Neural-network predictions (not simulated directly).

* Tl2Sn4OI8 (I4/m): ML-HSEsol total (electronic + ionic) dielectric constant 29.8